Estimates, from a fitted model

# ML-estimated atomic volume [Å³/atom]; ML-estimated highest phonon frequency ω_max [cm^-1]; ML-estimated formation enthalpy [eV/atom]
MnGe0.6Sn1.4F6 15.62 550 -2.45
Ho0.94La0.06Se 23.2 200 -2.05
TeH6C2Cl4O 15.99 3000 -0.44
C5Ce2F2O15Sr3 12.27 1500 -2.73
Co0.96Ni0.04Mo2Se4 [#12] 18.26 310 -0.56
GePt2Zr [#62] 16.50 230 -0.94
O6PPbSc 12.08 990 -2.44
Ag2Tl3Zn7 18.47 180 0.00